Learned estimates of DFT results

* As-doped Cu at 850 K: ML-r2SCAN meta-GGA ΔG_seg (bulk → GB) -0.58 eV
* O in Ag at 600 K: ML-r2SCAN meta-GGA ΔG_seg (bulk → GB) -0.36 eV
* In-doped Ru at 550 K: ML-r2SCAN meta-GGA ΔG_seg (bulk → GB) -0.74 eV
* Bi-doped Ru at 500 K: ML-r2SCAN meta-GGA ΔG_seg (bulk → GB) -1.06 eV
* Hg-doped Ni at 400 K: ML-r2SCAN meta-GGA ΔG_seg (bulk → GB) -0.83 eV
* Cu-doped Rh at 500 K: ML-r2SCAN meta-GGA ΔG_seg (bulk → GB) -0.23 eV
* Fe in Ag at 900 K: ML-r2SCAN meta-GGA ΔG_seg (bulk → GB) -0.10 eV
* La-doped Mo at 700 K: ML-r2SCAN meta-GGA ΔG_seg (bulk → GB) -2.15 eV
* Hg-doped W at 900 K: ML-r2SCAN meta-GGA ΔG_seg (bulk → GB) -1.72 eV
* Na in Al at 900 K: ML-r2SCAN meta-GGA ΔG_seg (bulk → GB) -0.76 eV
* Tl in Al at 800 K: ML-r2SCAN meta-GGA ΔG_seg (bulk → GB) -0.74 eV
* P-doped Al at 900 K: ML-r2SCAN meta-GGA ΔG_seg (bulk → GB) -0.56 eV
* Zn in Ru at 850 K: ML-r2SCAN meta-GGA ΔG_seg (bulk → GB) -0.46 eV
* Ru-doped Mo at 550 K: ML-r2SCAN meta-GGA ΔG_seg (bulk → GB) -0.96 eV
* La solute in hcp Co at 450 K: ML-r2SCAN meta-GGA ΔG_seg (bulk → GB) -1.81 eV
* I-doped W at 600 K: ML-r2SCAN meta-GGA ΔG_seg (bulk → GB) -2.36 eV
* I-doped Mo at 450 K: ML-r2SCAN meta-GGA ΔG_seg (bulk → GB) -1.77 eV
* Zr in Al at 850 K: ML-r2SCAN meta-GGA ΔG_seg (bulk → GB) -0.42 eV
* O-doped Cu at 500 K: ML-r2SCAN meta-GGA ΔG_seg (bulk → GB) -0.87 eV
* Sn solute in hcp Co at 650 K: ML-r2SCAN meta-GGA ΔG_seg (bulk → GB) -0.56 eV
* Mo-doped Ni at 500 K: ML-r2SCAN meta-GGA ΔG_seg (bulk → GB) -0.28 eV
* Mn-doped Ag at 750 K: ML-r2SCAN meta-GGA ΔG_seg (bulk → GB) -0.01 eV
* Ca-doped Pt at 650 K: ML-r2SCAN meta-GGA ΔG_seg (bulk → GB) -0.80 eV
* Ga in Al at 500 K: ML-r2SCAN meta-GGA ΔG_seg (bulk → GB) -0.24 eV